In place of calculations or measurements, all entries below give a machine-learned model's estimate of what the named method would yield. Some random noise has been added.

In the case of the first-neighbour pair formed by Cr occupying one Si site and a single As atom replacing Si in SiGe (F-43m), the binding energy (drop in energy from two distant neutral defects to one neutral pair) from ML-predicted HSE06 is about 1.29 eV.
Turning to interstitial Li directly beside the Mg-on-Si substitution in silicon (remark: all defects neutral), the ML-predicted HSE06 defect-defect binding energy amounts to 1.33 eV.
At the ML-predicted HSE06 level, the pairing energy (isolated neutral defects minus neutral pair, positive if bound) for the Li_Si substitutional defect with Mg occupying one Ge site as its nearest neighbour in SiGe is 2.0 eV.
Evaluating the total vacancy-dopant binding energy for a complex of one vacancy and one C and one P on adjoining lattice sites in germanium (remark: all defects neutral) with ML-predicted HSE06 gives 1.6 eV.
The entry for a single Pd interstitial directly beside interstitial Pt in SiGe records the ML-predicted HSE06 binding energy (neutral pair relative to its separate neutral parts, positive if bound) as 1.0 eV.
What does ML-predicted HSE06 give for the defect-pair binding energy of SiGe, ordered as zinc blende (the real alloy is random) containing the W_i defect and one Al atom in an interstitial position as nearest neighbours (remark: all defects neutral)? 1.2 eV.
The ML-predicted HSE06 functional places the pair stabilization energy (energy saved by combining two neutral defects into a neutral complex) for one B atom in an interstitial position in the first coordination shell of the Hf-on-Ge substitution in SiGe (F-43m) at about 3.77 eV.
The table lists the ML-predicted HSE06 neutral-state binding energy for Mn at an interstitial site and the Li_i defect in adjacent positions in the Si (Fd-3m) lattice as 0.9 eV.
For the defect-defect binding energy for the nearest-neighbour configuration of Co at an interstitial site and an extra W atom between lattice sites in germanium (remark: all defects neutral), the ML-predicted HSE06 value is 1.4 eV.
ML-predicted HSE06 | a vacancy whose nearest neighbours include two Sb and one S in Ge (Fd-3m) (remark: all defects neutral) | total cluster binding energy | 5.33 eV
When the vacancy-dopant cluster AsZn2V in silicon (remark: all defects neutral) is treated with ML-predicted HSE06, the total binding energy is 5.1 eV.
In the case of the Ta interstitial held at a vacancy whose nearest neighbours include four P in germanium, the interstitial detachment energy (cost of moving the added interstitial far from the cluster, all species neutral) from ML-predicted HSE06 is 3.2 eV.
